Estimates, from a fitted model

# ML-estimated a lattice parameter [Å]; ML-estimated Debye temperature [K]; ML-estimated energy of formation [eV/atom]
GdRh4B4 [I41/acd] = 7.14 440 -0.61
Pr2CI [P63/mmc] = 4.005 224 -1.0
In17Mn33Co50 [No. 225] = 5.593 371 -0.11
RbSr5As2ClO10 [No. 147] = 9.31 336 -2.7
Ta9Fe2B8Au18 [No. 127] = 7.80 243 -0.21
Ru4Sn12Sr [Im-3] = 9.14 256 -0.26
Pt0.9Sb0.1 [No. 225] = 7.82 202 -0.09
La0.97Ce0.03B2Ru3 [No. 191] = 5.794 376 -0.44
Cd2Tl2Se3O12 [No. 198] = 9.35 231 -1.0
CsIN0.02O2.98 [No. 160] = 7.32 179 -1.1
Mn0.9Fe0.1CoGe [No. 194] = 4.340 384 -0.25
Rb0.8Fe1.6SeS0.2Te0.8 [I4/m] = 6.86 177 -0.66
Cs3GaS3 [No. 198] = 11.30 151 -1.4
CaSi2In2 [No. 139] = 4.294 299 -0.26
Bi2SeI2 [No. 166] = 4.650 125 -0.36
Yb0.6Dy0.4O2 [Fd-3m] = 7.61 397 -3.3